Output of a DFT surrogate for possibly hypothetical materials (not first-principles results).

ZnS2O5 in Pbcn / ML-r2SCAN + spin-orbit coupling / SOC-corrected r2SCAN band gap: 3.93 eV
Na₂BaCeF₈ in I4̄m2 / ML-r2SCAN + spin-orbit coupling / SOC-corrected r2SCAN band gap: 2.83 eV
Na3Li3Ge2IrN6 in C2/c / ML-r2SCAN + spin-orbit coupling / SOC-corrected r2SCAN band gap: 0.51 eV
Cs₄PdAs₂Se₈ in P2₁/c / ML-r2SCAN + spin-orbit coupling / SOC-corrected r2SCAN band gap: 1.40 eV
Ag3SF in C2/m / ML-r2SCAN + spin-orbit coupling / SOC-corrected r2SCAN band gap: 0.27 eV
ordered Ba₀.₅Ca₂.₅As₂ in I222 / ML-r2SCAN + spin-orbit coupling / SOC-corrected r2SCAN band gap: 1.46 eV
K4La3ScSe8 in R-3m / ML-r2SCAN + spin-orbit coupling / SOC-corrected r2SCAN band gap: 2.19 eV
C₂H₁₄F₄O₅SAl in P1̄ / ML-r2SCAN + spin-orbit coupling / SOC-corrected r2SCAN band gap: 6.53 eV
N₄S₄ in C2/c / ML-r2SCAN + spin-orbit coupling / SOC-corrected r2SCAN band gap: 2.59 eV
CsRb7Ca4Cd4F24 in Pmc21 / ML-r2SCAN + spin-orbit coupling / SOC-corrected r2SCAN band gap: 5.11 eV
Ca3GeS4 in Pm / ML-r2SCAN + spin-orbit coupling / SOC-corrected r2SCAN band gap: 1.14 eV
K₈ThIrO₈ in P3m1 / ML-r2SCAN + spin-orbit coupling / SOC-corrected r2SCAN band gap: 0.66 eV
IrSb3O6 in P21/m / ML-r2SCAN + spin-orbit coupling / SOC-corrected r2SCAN band gap: 1.34 eV
C12H14Cl2CdN2 in P21/c / ML-r2SCAN + spin-orbit coupling / SOC-corrected r2SCAN band gap: 3.79 eV
C₆H₁₀Cu₄I₄N₈O₂ in P1̄ / ML-r2SCAN + spin-orbit coupling / SOC-corrected r2SCAN band gap: 1.27 eV
Y₂Tl₃I₁₀Cl₅ in C2 / ML-r2SCAN + spin-orbit coupling / SOC-corrected r2SCAN band gap: 1.40 eV